These calculated values have been blurred a little, so none is exact

According to approximate hybrid DFT (HSE06), C on N's site next to C on N's site in wurtzite AlN (space group P63mc) has an acceptor ionization energy (0/-) of 1.8 eV.

At the approximate hybrid DFT (HSE06) level, Al on Si's site next to interstitial C in 4H-SiC (space group P63mc) shows an E(-/2-) - E$_{VBM}$ of 3.14 eV.

According to approximate hybrid DFT (HSE06), the S$_{O}$–S$_{O}$ complex in monoclinic HfO$_2$ (space group P2$_1$/c) (remark: the host may rearrange around S_O–S_O(+8); S_O–S_O(+8) may not be converged; S_O–S_O(+6) may not be converged; the host may rearrange around S_O–S_O(+6); a level of S_O–S_O may be missing) has an E(8+/6+) - E$_{VBM}$ of 0.62 eV.

At the approximate hybrid DFT (HSE06) level, the Cl$_{O}$–Ga$_{Zr}$ complex in monoclinic ZrO$_2$ (remark: the host may rearrange around Cl_O–Ga_Zr(+4)) shows an E(4+/0) - E$_{VBM}$ of 1.1 eV.

According to approximate hybrid DFT (HSE06), Al on Hf's site next to Y on Zr's site in HfZrO4 (space group Pc) (an ordered alloy) (remark: the host may rearrange around Al_Hf–Y_Zr(0)) has an E(0/2-) - E$_{VBM}$ of 1.45 eV.